Neural-network predictions.

ML-r2SCAN with HSE06's shift run on amorphous Ge37S52Te11 (remark: a learned potential made the glass; this method failed a lab check) finished: estimated Tauc bandgap E_g = 1.43 eV
ML-r2SCAN with HSE06's shift run on amorphous Si0.73La0.15B0.12O1.729N0.091 (remark: a learned potential made the glass; this method failed a lab check) finished: estimated Tauc bandgap E_g = 6.23 eV
ML-r2SCAN with HSE06's shift run on amorphous 49.7ZrO2–42.2TiO2–8.1La2O3 (mol%) (remark: a learned potential made the glass; this method failed a lab check) finished: estimated Tauc bandgap E_g = 4.38 eV
ML-r2SCAN with HSE06's shift run on amorphous 71.7SiO2–8.7P2O5–13MgO–6.5GeO2 (mol%) (remark: a learned potential made the glass; this method failed a lab check) finished: estimated Tauc bandgap E_g = 6.23 eV
ML-r2SCAN with HSE06's shift run on amorphous Ga19S49Nb32 (remark: a learned potential made the glass; this method failed a lab check) finished: estimated Tauc bandgap E_g = 2.08 eV
ML-r2SCAN with HSE06's shift run on amorphous Si77Al20P3 oxide (remark: a learned potential made the glass; this method failed a lab check) finished: estimated Tauc bandgap E_g = 7.03 eV
ML-r2SCAN with HSE06's shift run on amorphous Ge37Si24P22Te17 (remark: a learned potential made the glass; this method failed a lab check) finished: estimated Tauc bandgap E_g = 0.57 eV
ML-r2SCAN with HSE06's shift run on amorphous In8Ga7La85 (remark: a learned potential made the glass; this method failed a lab check) finished: estimated Tauc bandgap E_g = 2.15 eV